Machine-learning estimates, not calculations

Crystal & Symmetry & System & Theory & Remark & Result \\
\hline
4H-carborundum & - & O-Bi pair ($\mathrm{O_{Si}}$–$\mathrm{Bi_{Si}}$) & estimated HSE & shallow levels aren't counted & transition level above valence band (+3/+2) 0.03 eV \\
monoclinic HfO2 & P21/c & P on Hf's site next to a vacancy of Hf & estimated HSE & - & binding energy (positive if they attract) (between neutral defects) 3.45 eV \\